formula, symmetry, system, method, result
KNbMo₂Si₆N₁₂, "P6₃/mcm, No. 193", -, ML-DFT (r2SCAN), "isotopically pure average lattice thermal conductivity at 300 K (r2SCAN, BTE) 63 W/m-K"
Zn₂Be₁₁S₁₂, "C2/c, No. 15", evaluated at temperature T = 300 K, ML-r2SCAN+rVV10, lattice thermal conductivity κl in the absence of isotopic disorder 16.0 W/m-K
SrAl₂Te₂O₈, "P3̄c1, No. 165", evaluated at temperature T = 300 K, ML-DFT (r2SCAN), lattice thermal conductivity κl in the absence of isotopic disorder 3.6 W/m-K
ZrOSCl₆, "P2₁/c, No. 14", evaluated at temperature T = 300 K, ML-DFT (r2SCAN), lattice thermal conductivity κl in the absence of isotopic disorder 0.50 W/m-K